Estimated by a model fitted to DFT

## cubic AlAs(110) on top of cubic CdTe(110)
ML-predicted r2SCAN+rVV10 results
work of separation: 0.5 J/m²

## tetragonal TiAl3(112) on top of hexagonal Zn(0001)
ML-predicted r2SCAN+rVV10 results
work of separation: 1.9 J/m²

## orthorhombic ScGe(001) on top of cubic ScAl3(100)
ML-predicted r2SCAN+rVV10 results
work of separation: 1.9 J/m²

## fcc Pt(110) on top of cubic CdS(110)
ML-predicted r2SCAN+rVV10 results
remark: this method failed a lab check: work of separation
work of separation: 1.9 J/m²

## Pm-3m YPt3(110) on Fm-3m NaI(100)
ML-predicted r2SCAN+rVV10 results
remark: this method failed a lab check: work of separation
work of separation: 0.9 J/m²

## P213 PdGa(111) on Fd-3m Bi2Ru2O7(111)
ML-predicted r2SCAN+rVV10 results
work of separation: 1.9 J/m²

## rhombohedral HgIn(10-14) on top of hexagonal Li3P(10-10)
ML-predicted r2SCAN+rVV10 results
remark: this method failed a lab check: work of separation
work of separation: 0.9 J/m²

## I4/mcm Mo2B(211) on R32 Ni3S2(10-11)
ML-predicted r2SCAN+rVV10 results
work of separation: 3 J/m²

## Al-terminated 211 MAX-structured V2AlC(0001) covered by RuAl(110)
ML-predicted r2SCAN+rVV10 results
remark: this method has passed no lab check, and failed one on pairs that react
work of separation: 4 J/m²

## cubic Li3Sb(100) on top of antiperovskite Na3OCl(100)
ML-predicted r2SCAN+rVV10 results
work of separation: 1.3 J/m²

## cubic Ir3Ge7(110) on top of face-centered cubic Ni(111)
ML-predicted r2SCAN+rVV10 results
work of separation: 3.4 J/m²

## P42/mnm TaO2(110) on I4/mcm Mo2B(101)
ML-predicted r2SCAN+rVV10 results
work of separation: 2.7 J/m²

## C15 LuIr2(110) on top of C15 NdMg2(110)
ML-predicted r2SCAN+rVV10 results
work of separation: 3.7 J/m²

## orthorhombic ZrSi(001) on top of β-MoTe2(001)
ML-predicted r2SCAN+rVV10 results
work of separation: 1 J/m²

## orthorhombic Pd3S(111) on top of trigonal CaMg2As2(10-11)
ML-predicted r2SCAN+rVV10 results
remark: this method failed a lab check: work of separation
work of separation: 1.9 J/m²

## NaTl-type LiGa(110) on top of cubic Fe(110)
ML-predicted r2SCAN+rVV10 results
work of separation: 2.9 J/m²

## cubic VN(100) on top of orthorhombic AlInN2(010) [wurtzite (10-10)]
ML-predicted r2SCAN+rVV10 results
remark: this method failed a lab check: work of separation
work of separation: 1.7 J/m²

## AlB2-type YSi2(11-20) on top of orthorhombic Ir3Si4(100)
ML-predicted r2SCAN+rVV10 results
work of separation: 2.5 J/m²

## hexagonal Co(0001) on top of orthorhombic Sn2S3(001)
ML-predicted r2SCAN+rVV10 results
remark: this method failed a lab check: work of separation
work of separation: 1.5 J/m²

## hexagonal AuSn(10-10) on top of ε-GaSe(0001)
ML-predicted r2SCAN+rVV10 results
remark: this method failed a lab check: work of separation
work of separation: 0.3 J/m²

## NaCl-type HoS(100) on top of cubic MgAu(100)
ML-predicted r2SCAN+rVV10 results
work of separation: 1.4 J/m²

## marcasite-type CuSe2(010) on top of C15 LuIr2(110)
ML-predicted r2SCAN+rVV10 results
work of separation: 3 J/m²

## chalcopyrite CuAlTe2(001) on top of tetragonal Ca4As2O(101)
ML-predicted r2SCAN+rVV10 results
work of separation: 0.7 J/m²

## TiSi2(001) (Fddd) on top of 413 MAX phase AlTi4N3(0001)
ML-predicted r2SCAN+rVV10 results
work of separation: 4.5 J/m²